These calculated values have been blurred a little, so none is exact.

We report the approximate DFT-r2SCAN Arrhenius activation energy for diffusion for Al migration by the vacancy mechanism in Ir (Fm-3m, fcc, on Ir's site, paired with a vacancy of Ir) as 4.41 eV.
Within the approximate DFT-HSE06 approximation, the association energy (energy cost of separating the pair) for (S_O-Li_i) (q = +1) from S_O (q = 0) + Li_i (q = +1) for the (Li_i–S_O) defect complex in beta-gallium sesquioxide (C2/m) takes the value about 0.0 eV.
Property: association energy (energy cost of separating the pair) for neutral pair from neutral constituents; system: the (Zn_Ga–N_As) defect complex in zinc-blende gallium monoarsenide (F-43m); approximate DFT-HSE06 value: 0.56 eV.
[approximate DFT-r2SCAN] The Em in the (1 0 0) plane (upper bound) for interstitial He diffusion in nickel monosilicide (NiSi) (Pnma, orthorhombic) is about 0.49 eV.
For substitutional Ga on Si site 1 (2 Ge and 2 Si neighbors) in layer 3 of the a-Ni0.50(Si,Ge)0.50/Si0.5Ge0.5 interface (sample 1), the approximate r2SCAN (VASP, relaxed) segregation energy relative to the bulk is about -0.34 eV.
We consider the interface between Dy and BeTe(110) (remark: this method failed a lab check: a barrier's change between two contacts on one III–V crystal; this method failed a lab check: a barrier's change between two nitrides or other such compounds on Si or Ge; 4f levels left out), for which the approximate r2SCAN with HSE06 band edges ΦBp is 2.2 eV.
The approximate HSE06 + spin-orbit coupling number for the valence-band offset (Al0.375Ga0.625As minus GaAs0.6875P0.3125) of Al0.375Ga0.625As/GaAs0.6875P0.3125 on GaAs(001) is about -0.3 eV.
Entry for the (H_i–Ti_Si) defect complex in beta-trisilicon tetranitride: approximate DFT-HSE06 (0/-1) acceptor level above the valence band = 2.6 eV.
System: monolayer PtTeSe stacked on monolayer MoSeS (remark: this method failed a lab check: barrier for holes); functional: approximate r2SCAN+rVV10 with HSE06 band edges; valence-band offset (MoSeS minus PtTeSe): -0.7 eV.
According to approximate r2SCAN (VASP, unrelaxed), the segregation energy relative to the bulk for wide sample 2 of the Si/amorphous Ti0.50Si0.50 interface with S in place of Si at site 7 of layer 1 (surrounded by 4 Ti and 3 Si) equals about -0.8 eV.
The approximate DFT-HSE06 prediction for the metastable (-2/-3) triple acceptor level below the conduction band of the (Va_O–Si_Sc) defect complex in cubic scandium sesquioxide is 0.6 eV.
[approximate DFT-HSE06] The (0/-2) transition level above the valence band for the (O_i–Al_Y) defect complex in C-type yttrium sesquioxide is about 2.43 eV.
For InAs/In0.4375Al0.5625As0.1875Sb0.8125 (substrate: GaSb(110)), the approximate HSE06 + spin-orbit coupling valence-band offset (InAs minus In0.4375Al0.5625As0.1875Sb0.8125) is about -0.4 eV.
